Neural-network predictions for materials that may not exist (not calculations).

amorphous Hf0.86Si0.14O0.8N0.8; ML-r2SCAN+rVV10 (remark: a learned potential made the glass); material density: 9.23 g/cm3
gallium (space group Fm-3m), dilute solid solution of lanthanum; ML-r2SCAN meta-GGA; impurity solution energy relative to its pure element: -0.77 eV
orthorhombic bismuth metasilicate (space group Cmc21); ML-r2SCAN meta-GGA; αV/3 at 300 K: 8.7 ×10⁻⁶ K⁻¹
ordered Ba0.25Sr0.25Ca0.5S (space group Imma); ML-r2SCAN and r2SCAN+rVV10; static εr: 11.8
amorphous Se34Te34Sb32; ML-r2SCAN+rVV10 (remark: a learned potential made the glass); Young's modulus (Y): 20.2 GPa
lanthanum scandate/CaZr0.75Ti0.25O3 interface grown on La0.5Bi0.5Al0.5Sc0.5O3(001); an ML model of a dielectric-dependent hybrid with spin–orbit coupling (remark: this method failed a lab check); conduction band offset (second layer relative to the first layer): -1.59 eV
amorphous Co71Hf29 oxide; ML-r2SCAN+rVV10 (remark: a learned potential made the glass); energy of formation ΔEf: -2.40 eV per atom
Cr3Hf on amorphous ZrO2; ML-r2SCAN meta-GGA (remark: a learned potential made the glass; this method failed a lab check); effective gate work function φm,eff: 3.86 eV
Cu3Sc3Sb4 (space group I-43d), (100) slab, from the bulk band edges; ML-r2SCAN meta-GGA; ionisation energy: 4.36 eV
GaZrLaSr2O8 (space group Pc); ML-r2SCAN meta-GGA; average electron effective mass: 1.90 mₑ
C10H13NO2S (space group P-1), (112) surface; ML-r2SCAN meta-GGA; ionisation energy: 5.63 eV
S32H26N2 (space group P-1); ML-r2SCAN+rVV10; formation energy per atom: -0.13 eV per atom
BiScO3 (space group I4/m), at 300 K; ML-r2SCAN meta-GGA; isotopically pure κph: 2.66 W/(m·K)
body-centered cubic tantalum metal, dilute solid solution of aluminum; ML-r2SCAN meta-GGA; impurity solution energy relative to its pure element: -0.41 eV
Hf2Cu (space group C2/m), (201) surface; ML-r2SCAN meta-GGA; E_surf: 1.99 J/m^2
ScNi2Ga on GaN(10-10); ML-r2SCAN meta-GGA; interfacial energy: 0.27 J/m^2
GaSnIr4Ta2 (space group P4/mmm), (112) slab; ML-r2SCAN meta-GGA; WF: 4.59 eV
F-43m SiC(100) on R-3m CuAlO2(01-12); ML-r2SCAN+rVV10 with HSE06 band edges; valence band offset (film relative to the substrate): 0.34 eV
a-LaO1.29N0.14–gallium nitride interface; ML-r2SCAN with hybrid band edges (remark: a learned potential made the glass; this method failed a lab check); conduction band offset (insulator relative to the semiconductor): 1.16 eV
TiCuAgS3 (space group P21/m); ML-r2SCAN and r2SCAN+rVV10; static εr: 36.3
Zn2MoO7Te (space group P21), zinc-site aluminum (Al_Zn); ML-DD-RSH-CAM (remark: further charges may be stable); E(-1/0) - E_VBM: 5.60 eV
V2CaSrO7 (space group Pnma); ML-r2SCAN meta-GGA; shear modulus: 25.1 GPa
CsNa2As (space group C2221), neutral Cs vacancy, Cs-rich; ML-r2SCAN meta-GGA; formation energy: 1.52 eV
MnIn3Ir3RuPt8 (space group P4/mmm); ML-r2SCAN meta-GGA; plasma energy: 3.81 eV